Calculated results with some random noise added

Crystal & Symmetry & System & Method & Remark & Result \\
\hline
HfO2 & Pca21 & Ti replacing a Hf atom beside Mg replacing a Hf atom & approximate HSE06 & - & binding energy associated with Mg_Hf(-2) + Ti_Hf(0) → Mg_Hf–Ti_Hf(-2) 0.3 eV \\
wurtzite GaN & - & Al_Ga-Be_i pair & approximate HSE06 & - & complex binding energy with E_F at the valence band's top 0.04 eV \\
4H-SiC & - & nearest-neighbour configuration of the Sc_Si substitutional defect and a single Cl atom replacing C & approximate HSE06 & - & defect-pair binding energy for Cl_C(+3) + Sc_Si(-1) → Cl_C–Sc_Si(+2) 2.35 eV \\
hafnon (HfSiO4) & - & empty Si lattice site in the first coordination shell of the O monovacancy & approximate HSE06 & the host may rearrange around v_O–v_Si(+1); v_O–v_Si can rearrange into a lower defect & transition level above valence band (+1/-2) 2.83 eV \\
alpha-Al2O3 & R-3c & H_i-O_i complex & approximate HSE06 & - & thermodynamic +1/-1 level above the valence band 3.78 eV \\
β-Ga2O3 & - & Al_Ga-Ti_Ga pair & approximate HSE06 & - & binding energy with the Fermi level at the conduction band's bottom -0.03 eV \\
B4 ZnO & - & substitutional Al on the Zn site in the first coordination shell of an empty O lattice site & approximate HSE06 & - & binding energy (Fermi level at mid-gap) -0.81 eV \\
baddeleyite (ZrO2) & - & La_Zr-La_Zr complex & approximate HSE06 & the host may rearrange around La_Zr–La_Zr(0) & neutral binding energy 0.81 eV \\
GeO2 & - & W_i, q = +2, α-quartz & approximate r2SCAN & r2SCAN's barrier changed by +0.51 eV from the smaller supercell to the larger, so it may not be converged in the cell's size; In r2SCAN a form with the displaced host atom further from the guest, or the host further rearranged, lies up to 0.1 eV below the lowest compact form & activation energy for migration (along [0 0 1]) 1.99 eV \\
Hf0.5Zr0.5O2 in hafnia's polar orthorhombic form, with Hf and Zr in alternate (001) planes & - & Ga_Hf substitution beside C in place of one O atom & approximate HSE06 & some electrons of Ga_Hf(-3) may be the host's own; the host may rearrange around Ga_Hf(-3) & binding energy (positive if they attract) (Fermi level at the conduction band's bottom) -0.3 eV \\
sphalerite (ZnS) & - & V_S vacancy & approximate HSE06 & - & position of the -1/-2 level above the VBM 2.95 eV \\
bixbyite In2O3 & - & Ge on the In sublattice directly beside substitutional Zn on the In site & approximate HSE06 & - & association energy for Ge_In(+1) + Zn_In(0) → Ge_In–Zn_In(+1) 0.18 eV \\
rhombohedral perovskite LaAlO3 & - & substitutional Mg on the Al sublattice next to a Sr_La substitution & approximate HSE06 & - & fixed-charge binding energy for Mg_Al(0) + Sr_La(0) → Mg_Al–Sr_La(0) 0.43 eV \\
β-Si3N4 & - & Ge on Si's site next to Si on N's site & approximate HSE06 & Ge_Si–Si_N can rearrange into a lower defect & ε(+3/+2) referenced to the valence band edge 1.32 eV \\